Values estimated by a neural network for real and hypothetical materials (not calculations):

[ML-r2SCAN+U] tetragonal MgP₂O₄ (I4₁/a): mean linear CTE at room temperature = 10.2 ppm/°C
[ML-DFT-r2SCAN] orthorhombic Ni₅Y₂B₂O₁₃ (Pnma): mean linear CTE at room temperature = 6.8 ppm/°C